Estimated by a model fitted to DFT

TaB(001)/Cu2GeTe3(010) stack
functional: surrogate r2SCAN+rVV10
work of separation: 2.15 J/m²

CaIn2P2(0001)/SrGd2O4(001) stack
functional: surrogate r2SCAN+rVV10
work of separation: 0.96 J/m²